# Estimates from a network trained on simulations (not simulated directly)

When SbAsPt2Rh2S12 in P63mc is calculated with ML-r²SCAN+U, the formation energy with SOC is -0.4 eV atom⁻¹. We ran ML-r2SCAN on Mg6GaSi3Pd8 in Pmmm and found that its formation energy with SOC is -0.6 eV atom⁻¹.